{"formula": "NaLuS2", "sg": "R-3m", "case": "Zr on Lu's site", "xc": "ML-DFT-HSE06", "remark": "further charges may be stable", "transition level above valence band (+1/0) [eV]": 2.49}
{"formula": "In0.3125Al0.6875As0.625P0.375/Si0.25Ge0.75 on Si0.75Ge0.25(001)", "xc": "ML-HSE06 with spin–orbit coupling", "remark": "this method failed a lab check", "electron barrier from the first layer into the second [eV]": 0.07}
{"formula": "Cl6 Cs6 F18 La2 Se3", "sg": "P-1", "xc": "ML-DFT-HSE06", "predicted band gap [eV]": 4.95}
{"formula": "As1 Cu1 Ga2 Se2", "sg": "I-4m2", "xc": "ML-DFT-r2SCAN", "hole mass [m_e]": 0.61}
{"formula": "thulium tin telluride (Tm₂Sn₂Te₅)", "sg": "P-3m1", "xc": "ML-r2SCAN+rVV10", "mean lattice thermal conductivity with one isotope of each element at 300 K by the Boltzmann equation in r2SCAN [W/(m K)]": 1.43}
{"formula": "CdInGaTe4", "sg": "I-4", "case": "(102) surface", "xc": "ML-DFT-r2SCAN", "ionization energy [eV]": 5.46}
{"formula": "As6 Ba3 Mg15 N18 O19 Sb6", "sg": "P1", "xc": "ML-DFT-r2SCAN", "electronic permittivity": 4.04}
{"formula": "Ca3 Ge2 In3 O14 Ta1", "sg": "P321", "xc": "ML-GW (G0W0 from r2SCAN)", "predicted band gap [eV]": 5.24}
{"formula": "lutetium yttrium oxide (LuYO₃)", "sg": "Pnma", "case": "O diffusion via vacancies, ion charge: -2, path: the easiest", "xc": "ML-HSE06 on a learned potential's paths", "migration barrier [eV]": 0.43}
{"formula": "non-crystalline In₀.₁₅Mg₀.₁₄Te₀.₅₈S₀.₁₃", "xc": "ML-r2SCAN+rVV10", "remark": "a learned potential made the glass", "Young's modulus [GPa]": 26.5}
{"formula": "V(110) deposited on In₂O₃(110) (bixbyite structure)", "xc": "ML-r2SCAN+rVV10", "remark": "this method failed a lab check", "work of separation [J/m²]": 3.72}
{"formula": "non-crystalline Zr₀.₈₈Zn₀.₀₇Al₀.₀₅O₁.₉₀₅", "xc": "ML-r2SCAN+rVV10", "remark": "a learned potential made the glass", "formation energy [eV/atom]": -3.55}
{"formula": "strontium palladium copper arsenide (SrPdCuAs₂)", "sg": "P4/nmm", "case": "(103) slab", "xc": "ML-RPBE", "adsorption energy of H by RPBE [eV]": 0.00}
{"formula": "hafnium zirconium carbide (HfZr₅C₅)", "sg": "Pm", "xc": "ML-DFT-r2SCAN", "phonon-limited resistivity at 300 K [μΩ cm]": 25.1}
{"formula": "Ag1 Br1 Cs1 K1 Te1", "sg": "Cmc2₁", "xc": "ML-DFT-r2SCAN", "electronic permittivity by r2SCAN": 4.57}
{"formula": "PtTaSbCr3", "sg": "R3m", "xc": "ML-DFT-r2SCAN", "predicted band gap [eV]": 0.00}